# Learned estimates of DFT results for real and hypothetical materials (not simulated directly)

[ML-DFT (r2SCAN)] SrAlGaF₆ (P312): gap slope with pressure = -45 meV/GPa
[ML-DFT (r2SCAN)] NaPbB₅O₉ (P2₁/c): gap slope with pressure = 37 meV/GPa
[ML-r2SCAN+U] Sn₂Ni₂VF₁₂ (P-1): gap slope with pressure = -49 meV/GPa
[ML-DFT (r2SCAN)] double perovskite Ca₂ScTaO₆: gap slope with pressure = 14 meV/GPa